ML estimates (not first-principles results)

We ran ML-r²SCAN on orthorhombic Yb₂ZrTi₃ (space group Ama2, no. 40) and found that its cohesive energy with SOC is 3.9 eV/atom.

When monoclinic In₄Ga₃Sn (space group Cm, no. 8) is calculated with ML-r²SCAN, the cohesive energy with SOC is 2.4 eV/atom.